At the ML-DFT-r2SCAN level, PrDy3S6 (P21/m) shows a single-crystal elastic constant C44 of 40.5 GPa.

At the ML-r2SCAN+U level, CaNiO2 (R-3m) shows a single-crystal elastic constant C44 of 86.5 GPa.

According to ML-DFT-r2SCAN, monoclinic Ca4CrAu (C2/c) has a single-crystal elastic constant C44 of 16.2 GPa.

According to ML-DFT-r2SCAN, tetragonal Mg3ZrIn4 (I4/mmm) has a single-crystal elastic constant C44 of 29.2 GPa.